# Estimates from a network trained on simulations for real and hypothetical materials

V(110) on TiO2-ended BaTiO3(001) (cubic perovskite structure) | ML-r2SCAN+rVV10 with HSE06 band edges | n-type SBH -0.13 eV
rhombohedral Ir4Ga2Sc4La8Ca3 (space group R32, No. 155) | ML-r²SCAN | G 19.0 GPa
orthorhombic V2O5 (space group Cmcm, No. 63), molybdenum atom occupying a vanadium lattice site (Mo(V)) | ML-HSE06 (remark: further charges may be stable) | transition level ε(+1/0) measured from the VBM 2.82 eV
CsSmMgSe3 (space group Cmcm), Se vacancy | ML-DD-RSH-CAM (remark: further charges may be stable; 4f levels left out) | transition level ε(0/-1) measured from the VBM 3.82 eV
Li(O2)F2 (space group P-1) | ML-HSE06 | predicted band-gap energy 2.36 eV
Fm-3m SrSe(100) on R-3m RbNdO2(10-14) | ML-r2SCAN+rVV10 with HSE06 band edges (remark: 4f levels left out) | valence-band edge of SrSe above that of RbNdO2 0.93 eV
monoclinic AgPbO5P(91-1) (space group C2/c, No. 15), from the bulk band edges | ML-HSE06 | IP 7.35 eV
rhombohedral SnP2PbSe6 (space group R-3, No. 148) | ML-r²SCAN | formation energy per atom -0.30 eV/atom
GaAs/Al0.75Ga0.25As heterojunction on Zn0.125Cd0.875Se(001) | ML-HSE06 + SOC (remark: this method failed a lab check) | conduction-band edge of Al0.75Ga0.25As above that of GaAs 0.53 eV
orthorhombic Co3MnSi2(010) (space group Cmmm, No. 65) | ML-r²SCAN | work function 4.77 eV
film of Ac(100) [Fm-3m] on RuIn3(101) [P42/mnm] | ML-r2SCAN+rVV10 (remark: this method failed a lab check) | work of separation W_sep 2.19 J m-2
AlPO4(10-10) [P3121]/BaSnO3(100) [Pm-3m] interface | ML-r2SCAN+rVV10 with HSE06 band edges | valence-band edge of AlPO4 above that of BaSnO3 -3.49 eV
tetragonal AuMgNaSiSe4 (space group I-4, No. 82) | ML-r2SCAN+rVV10 | isotopically pure average lattice thermal conductivity at room temperature (r2SCAN, BTE) 0.42 W/m·K
ZnSe2(100) [Pa-3]/AlSb(110) [F-43m] interface | ML-r2SCAN+rVV10 with HSE06 band edges | valence-band edge of ZnSe2 above that of AlSb -0.25 eV
1L MoTe2 covered by a-Hf0.6Ca0.4O1.6 | ML-r2SCAN with hybrid band edges (remark: a learned potential made the glass; this method failed a lab check) | electron tunneling barrier 2.70 eV
amorphous 93.6SiO2–6.4Y2O3 (mol%) | an ML model of a learned potential | dens. 2.49 g/cm^3
CaC4HO4N3·2H2O (space group P21/c) | ML-r2SCAN+rVV10 | predicted band-gap energy 4.06 eV
Mo on amorphous ZrO2 | ML-r²SCAN (remark: a learned potential made the glass; this method failed a lab check) | EWF 4.03 eV
amorphous Sb32Se28S40 | ML-r²SCAN (remark: a learned potential made the glass) | static dielectric constant 20.5
TiPt8 on a 4H-SiC(0001) substrate | ML-r²SCAN | interfacial energy 0.06 J m-2
In(101) on B-ended Mo2B(001) (CuAl2 structure) | ML-r2SCAN+rVV10 (remark: this method failed a lab check) | work of separation W_sep 1.98 J m-2
film of Nb3Te(100) [Pm-3n] on MgI2(0001) [P-3m1] | ML-r2SCAN+rVV10 (remark: this method failed a lab check) | work of separation W_sep 0.45 J m-2
monoclinic Y8Ge4Bi2Te6S5 (space group C2/m, No. 12) | ML-r2SCAN+rVV10 | Drude plasma energy ħΩ_p 2.85 eV
CaO2 (space group Immm) | ML-r²SCAN | mh* 1.52 m₀
GaN covered by a-Ho2Si2O7 | ML-r2SCAN with hybrid band edges (remark: a learned potential made the glass; this method failed a lab check; 4f levels left out) | electron tunneling barrier 2.79 eV
Imm2 Cu2SnTe3(101) on I4/mcm KN3(101) | ML-r2SCAN+rVV10 (remark: this method failed a lab check) | work of separation W_sep 0.38 J m-2
film of C(0001) [P63/mmc] on Ta2N(10-10) [P-31m] | ML-r2SCAN+rVV10 (remark: this method failed a lab check) | work of separation W_sep 1.09 J m-2
trigonal Pb2RbCsAs2 (space group P3m1, No. 156) | ML-r²SCAN | incompressibility 23.2 GPa
tetragonal ZnPdRhTi (space group I-4m2, No. 119), neutral palladium vacancy (V(Pd)), Pd-rich | ML-r²SCAN | formation energy E_f 2.24 eV
tetragonal Ga5Ag(212) (space group P4/mmm, No. 123) | ML-r²SCAN | work function 4.20 eV
InP(110) [F-43m]/FeP2(101) [Pnnm] interface | ML-r2SCAN+rVV10 with HSE06 band edges | valence-band edge of InP above that of FeP2 -0.22 eV
hexagonal OsRe3ZrY (space group P-6m2, No. 187) | ML-r²SCAN | Drude plasma energy ħΩ_p 3.55 eV